## 1L InSe supported on NiSi2(110)
ML-r2SCAN+rVV10 results
Wad (unrelaxed): 0.33 J/m²